Crystal & Symmetry & Functional & Remark & Estimated band gap [eV] \\
\hline
CsCuFe2Br8 & Pnma & ML-r²SCAN+U+rVV10 & - & 0.99 \\
CdSO₃ & #11 & ML-r²SCAN+rVV10 & - & 3.68 \\
SnBa₄Sb & #62 & ML-r2SCAN meta-GGA & - & 0.00 \\
ZrTlKTe₃ & #11 & ML-r²SCAN+rVV10 & - & 0.49 \\
RhTi₃ & #71 & ML-r²SCAN+D4 & - & 0.00 \\
ErGaO3 & P63cm & ML-r2SCAN meta-GGA & 4f levels left out & 3.63 \\
Ni₃Ta₂Si & #166 & ML-r2SCAN meta-GGA & - & 0.00 \\
Sr₂GeSiN₄ & #36 & ML-r2SCAN meta-GGA & - & 2.54 \\
Zr3Al & P63/mmc & ML-r²SCAN+rVV10 & - & 0.00 \\
Ca₂AgBO₄ & #31 & ML-r2SCAN meta-GGA & - & 2.06 \\
Y₁₄Sn₃Ge₅Mo₁₂C₆ & #8 & ML-r2SCAN meta-GGA & - & 0.00 \\
MnHfC₄ & #191 & ML-r2SCAN meta-GGA & - & 0.00 \\
PdTi₁₂Si₃ & #160 & ML-r2SCAN meta-GGA & - & 0.00 \\
In₂BaTe₂S₂ & #22 & ML-r²SCAN+rVV10 & - & 2.01 \\
Mg₂GeO₃ & #85 & ML-r2SCAN meta-GGA & - & 2.31 \\
TcNaO₄ & #14 & ML-r²SCAN+rVV10 & - & 3.77 \\